Values estimated by a neural network for real and hypothetical materials (not simulated directly).

crystal	space group	method	bulk modulus [GPa]
TiSi3Pb2O12	C2/m, No. 12	ML-r²SCAN	160
Na2Nb2Si3O12	C2/c, No. 15	ML-r²SCAN	110
ZrTi2N	Cmmm, No. 65	ML-r²SCAN	154
Sc2InSe	Pbam	ML-r²SCAN	74
SrRaHf2O6	C2/m, No. 12	ML-r²SCAN	138
Li4Sn11WTe16	I4/mmm, No. 139	ML-r2SCAN+rVV10	41.7
ZnHPO3·2H2O	P212121, No. 19	ML-r2SCAN+U	29.7
BeHfGeO5	Pnma, No. 62	ML-r²SCAN	173
Ca4Ir6O19	I23, No. 197	ML-r²SCAN	103
HfPSe	P4/nmm, No. 129	ML-r²SCAN	61
Al3V8SiAu8	Pmmm, No. 47	ML-r²SCAN	135
Sc4BSbTe2	P2/m, No. 10	ML-r2SCAN+rVV10	76
MgHf6N9	P2/m, No. 10	ML-r²SCAN	193
LaMg8Cu4	I4/mmm, No. 139	ML-r²SCAN	57
Ti6RhLi5	Immm, No. 71	ML-r²SCAN	68
MnPd7Ge2	I4/mmm, No. 139	ML-r²SCAN	156
Ti9As2PN9	P63/m, No. 176	ML-r²SCAN	155
MgHf2ZrC2N2	I4/mmm, No. 139	ML-r²SCAN	232
Zn14GaFe12Ge3Bi2	P-6m2	ML-r²SCAN	95
ordered Ba0.25Sr0.75LaInSeS3	Pnma, No. 62	ML-r2SCAN+rVV10	58
NaTlCaBr4	Imma, No. 74	ML-r2SCAN+rVV10	20.5
NaTa2C3	P-3m1, No. 164	ML-r²SCAN	153
Li3Hg3Sn	Cmmm, No. 65	ML-r2SCAN+rVV10	40.4
Sc3Cu6Ir2OsPt6	Pmm2	ML-PBEsol	215
LiSr2GeCl	P63/mmc, No. 194	ML-r2SCAN+rVV10	34.6
Sr3Ga2SnO8	P-3m1, No. 164	ML-r²SCAN	115
Sr5Si2As6	Pbam, No. 55	ML-r²SCAN	46.0
CsLi11Nb12O24	P-3, No. 147	ML-r²SCAN	132
Ta5Ni4Se2	I4/mmm, No. 139	ML-r2SCAN+rVV10	92
Be19SiS19	P3, No. 143	ML-r²SCAN	94
Sc4Ga20Ni3Rh	Cm, No. 8	ML-r²SCAN	98
MgMn(BO3)2	R-3	ML-r2SCAN+U	164